# ML estimates for real and hypothetical materials (not simulated directly)

Calculations on La(001) on a CaMoO₄(112) (scheelite structure) substrate with ML-r2SCAN+rVV10 with HSE06 band edges yield an electron Schottky barrier of 0.45 eV.
With ML-r2SCAN+rVV10 with HSE06 band edges, we obtain for Ta(110) on a HfGeO₄(001) (scheelite structure) substrate an electron Schottky barrier of 1.85 eV.
With ML-r2SCAN with hybrid band edges, we obtain for In₂AsP with an amorphous Hf₀.₆La₀.₄O₁.₈ overlayer (remark: a learned potential made the glass; this method failed a lab check) an electron barrier height of 3.04 eV.
Calculations on Be₂Al₂Cd₁₄S₁₉ (#15) with ML-r2SCAN+rVV10 yield an average LTC at 300 K excluding isotope scattering, from r2SCAN Boltzmann transport calculations of 2.46 W m-1 K-1.
Calculations on interstitial Rb in Rb₂KOsO₄ (#139) (in the growth that favours it most) with ML-r2SCAN with HSE06 band edges (remark: further charges may be stable) yield a formation energy for EF in the middle of the band gap of 1.53 eV.
Calculations on In₂GeSe (#122) (at 300 K) with ML-r2SCAN+rVV10 yield a lattice contribution to thermal conductivity in the isotopically pure limit of 6.3 W m-1 K-1.
Calculations on the β-Al₀.₂₅In₀.₂₅Ga₁.₅O₃/β-(AlₓGa₁₋ₓ)₂O₃ (x = 0.75) interface, strained to β-Al₀.₅In₀.₅GaO₃ (001) with an ML model of a dielectric-dependent hybrid+SOC (remark: this method failed a lab check) yield an Ev(β-Al₀.₂₅In₀.₂₅Ga₁.₅O₃) - Ev(β-Al₁.₅Ga₀.₅O₃) of 0.28 eV.
Calculations on KAs (#14) with ML-DFT (r2SCAN) yield an electron effective mass of 0.56 m₀.
Calculations on TlLa₂NiO₆ (#14) with ML-DFT (r2SCAN) yield a clamped-ion permittivity ε∞ computed with the r2SCAN functional of 7.50.
With ML-DFT (r2SCAN), we obtain for a neutral N vacancy in Sc₂NSe (#194) (N-rich) a defect formation enthalpy ΔHf of 4.73 eV.
Calculations on Sr₈CoTi₂N₈ (#12) with ML-DFT (r2SCAN) yield an estimated band gap of 0.33 eV.
Calculations on Ti₄PdZn₃(201̄) (#12) with ML-DFT (r2SCAN) yield a surface energy σ of 1.82 J m⁻².
Calculations on SrBi₂O₄ (#15) (at 300 K) with ML-r2SCAN+U yield a lattice contribution to thermal conductivity in the isotopically pure limit of 2.01 W m-1 K-1.
Calculations on amorphous Si67Al26Mg7 oxide with ML-r2SCAN+rVV10 (remark: a learned potential made the glass) yield a ρ of 2.42 g/cm³.
With ML-r2SCAN+rVV10, we obtain for non-crystalline SiNbBON (28.5 at.% Si, 5.1 at.% Nb, 2.5 at.% B, 44.7 at.% O and 19.2 at.% N) (remark: a learned potential made the glass) a Young's modulus of 104 GPa.
Calculations on Ca₅GeP₂(001) (#119) with ML-r2SCAN+rVV10 yield a surface energy σ of 0.89 J m⁻².
With ML-RPBE, we obtain for CeGa₃(111) (#221) an oxygen adsorption energy calculated with the RPBE functional of -1.29 eV.
Calculations on the (10-12) surface of Y2AuThN2 (P63/mmc) with ML-DFT (PBEsol) yield a surface energy σ of 1.22 J m⁻².
Calculations on the (11-20) surface of La3MgAlS7 (P63) (from the bulk band edges) with ML-DFT (r2SCAN) yield an ionisation energy of 4.41 eV.
With ML-RPBE, we obtain for MgMn₇Sn₂(001) (#139) a RPBE-calculated adsorption energy E_ads for OOH of 2.72 eV.
With ML-DFT (r2SCAN), we obtain for Mg in Ta at 650 K a ΔG_seg at grain boundaries of -0.64 eV.
Calculations on WZr on amorphous Al₂O₃ with ML-DFT (r2SCAN) (remark: a learned potential made the glass) yield an unrelaxed work of adhesion of 3.28 J m⁻².
Calculations on non-crystalline tantalum magnesium silicon oxide (Ta₀.₅₃Mg₀.₄Si₀.₀₇O₁.₈₆₅) with an ML model of a learned potential yield a ρ of 5.82 g/cm³.
With ML-DFT (r2SCAN), we obtain for Ba₂MgNbPt₂I₅O₂₂ (#9) an estimated band gap of 2.37 eV.